Estimates for ideal, clean interfaces

Na2Te(110)/KI(100) interface by ML-estimated r2SCAN+rVV10 -> work of separation per unit area 0.3 J m⁻²